| compound | symmetry | theory | estimated band gap [eV] |
|---|---|---|---|
| RaIr₄O₈ | C2/m | ML-DFT-HSE06 | 0.3 |
| HgAs₅Se₂S₆ | P2₁/c | ML-HSE06+D3 | 1.7 |